These calculated values have been blurred a little, so none is exact.

Using approximate r2SCAN+rVV10 with HSE06 band edges, we find that the valence band offset (MoSe2 relative to Mo0.5W0.5S2) for a Mo0.5W0.5S2/molybdenum diselenide van der Waals heterostructure (remark: this method failed a lab check: barrier for holes) is 0.37 eV.
Here the segregation energy from bulk GaAs for Ge in place of Al or Ga at the interface of Al0.25Ga0.75As on GaAs(001) (0.78×10¹⁴ per cm²) is given by approximate DFT (r2SCAN) as 0.06 eV.
The entry for the Cl_S-V_S complex in 2H-MoS2 (#194) records the approximate hybrid DFT (HSE06) binding energy for neutral pair from neutral constituents (isolated defects minus complex) as about 0.58 eV.
The entry for an a-Al2Ba2O5/4H-SiC gate stack (remark: a learned potential made the glass) records the approximate r2SCAN with hybrid band edges valence band offset (barrier for holes from 4H-SiC into Al2Ba2O5) as 2.06 eV.
Approximate r2SCAN+rVV10 with HSE06 band edges puts the n-type Schottky barrier for TbHg (110) [Pm-3m]/ruthenium monosilicide (110) [P213] (remark: this method failed a lab check: a barrier's change between two metals on one substrate; 4f levels left out) at about 0.7 eV.
Using approximate DFT (r2SCAN), we find that the energy with respect to the main interfacial site when replacing silicon in the first atomic layer of Si0.75Ge0.25 for substitutional Zn on Ge or Si sites at the Si0.75Ge0.25/Si(110) interface (1.19 x 10^14 cm^-2) (remark: the alloy is an ordered stand-in) is 0.06 eV.
Estimated energy change on segregation from the bulk for C in a void of the film (site 1, with 3 Ti as neighbours) at a contact of amorphous Ti0.62Si0.38 on Si, sample 2 (approximate HSE06 with spin–orbit coupling): about -1.40 eV.
For a system consisting of B substituting for Si in plane 5 (site 2, 4 Si neighbors) at the a-Ti0.50Si0.50/Si interface, sample 20, the approximate r2SCAN (VASP, relaxed, k points: 4) energy change on segregation from the bulk is about -0.3 eV.
Note on a tin monoxide/WSi2N4 van der Waals heterostructure: conduction band offset (SnO relative to WSi2N4) with approximate r2SCAN+rVV10 with HSE06 band edges is about 0.8 eV.
The energy of the lowest-lying structure found with net charge -1 and pair distance 3.62 Å, referenced to the closest pair for N on O's site next to Sn on Si's site in α-quartz SiO2 (P3221), according to approximate DFT (r2SCAN), is -0.27 eV.
Note on the V_Si-H_i complex in zircon (ZrSiO4): metastable triple acceptor level (-2/-3) above Ev with approximate hybrid DFT (HSE06) is 2.4 eV.
Approximate DFT (r2SCAN) predicts the relative energy ΔE (substituting for Ga in GaAs atomic layer 7, main interface site = 0) for interfacial Ge occupying Al or Ga lattice sites in the Al0.25Ga0.75As/GaAs(001) heterostructure (1.56 x 10^14 cm^-2) to be about 0.05 eV.
For the Em (3D, upper bound) of Ti migration by the vacancy mechanism in TaN (P-6m2, WC-type, on Ta's site, paired with a vacancy of Ta), approximate DFT (r2SCAN) yields about 4.44 eV.
Result for a LaRh3/gallium nitride (10-10) Schottky contact (remark: this method failed its lab check), approximate r2SCAN with HSE06 band edges level, p-type Schottky barrier: about 1.5 eV.
With approximate hybrid DFT (HSE06), the binding energy for neutral pair from neutral constituents (isolated defects minus complex) for the Be_Ga-Ga_i complex in β-Ga2O3 (remark: Be_Ga–Ga_i(+2) has rearranged away from the named sites) is 5.0 eV.
The entry for Ga on Zn's site next to a vacancy of Zn in wurtzite ZnO (P63mc) records the approximate DFT (r2SCAN) acceptor level (0/-1) above Ev as about 0.6 eV.
The approximate r2SCAN (VASP, relaxed, force limit: 0.01) data give the electron injection barrier shift for Sb substituting for Si in plane 2 (site 1, 4 Si neighbors) at the a-Co0.50Si0.50/Si interface, sample 4 as about -0.4 eV.
Property: energy at the In site in bulk InP relative to the main interface site; system: interfacial Ga occupying Al or In lattice sites in the In0.5Al0.5As/InP(001) heterostructure (1.43 x 10^14 cm^-2); approximate hybrid DFT (HSE06) value: about 0.0 eV.
